crystal, symmetry, theory, remark, highest zone-center phonon frequency [cm-1]
C8H10FN3O5, No. 4, ML-r2SCAN+rVV10, without LO-TO splitting, 3451
V3TlO9, No. 177, ML-r²SCAN, without LO-TO splitting, 1035
Zr7Ba2O16, No. 148, ML-PBE0, without LO-TO splitting, 769
FeRu2O3, No. 64, ML-r2SCAN+U, without LO-TO splitting, 639
Zn3GeS8O21, No. 136, ML-r²SCAN, without LO-TO splitting, 1193
PtSrO2S, No. 99, ML-r²SCAN, without LO-TO splitting, 599
ScNiAs, P63/mmc, ML-r²SCAN, without LO-TO splitting, 291
Ti2CaO5, No. 5, ML-r²SCAN, without LO-TO splitting, 852
In2CF2, No. 166, ML-r2SCAN+rVV10, without LO-TO splitting, 730
Pt5Ni5Co2Sc12, No. 160, ML-r²SCAN, without LO-TO splitting, 278
Al3AsS3, No. 25, ML-r2SCAN+rVV10, without LO-TO splitting, 514
Ho2ZnSrO5, No. 14, ML-r²SCAN, without LO-TO splitting, 646
NdHfCu2Pt2, Immm, ML-r²SCAN, without LO-TO splitting, 222
IrSrBa2O6, No. 12, ML-r²SCAN, without LO-TO splitting, 754
CoY6O12, No. 148, ML-r²SCAN, without LO-TO splitting, 640
V3P2O8, No. 55, ML-r2SCAN+U, without LO-TO splitting, 1121
Ca6Fe6P4Pt10O45, P1, ML-r²SCAN, without LO-TO splitting, 952
Ir2V3YO9, No. 15, ML-r2SCAN+U, without LO-TO splitting, 699
Rb2Bi2US6, C2/m, ML-r2SCAN+rVV10, without LO-TO splitting, 296
BiNbF8, P21/m, ML-r2SCAN+rVV10, without LO-TO splitting, 709
Mn8YLa3O20, No. 55, ML-r2SCAN+U, without LO-TO splitting, 716
LiSrP, P63/mmc, ML-r2SCAN+rVV10, without LO-TO splitting, 415
VYLa2S6, No. 14, ML-r²SCAN, without LO-TO splitting, 348
VInSrF6, No. 149, ML-r2SCAN+U, without LO-TO splitting, 493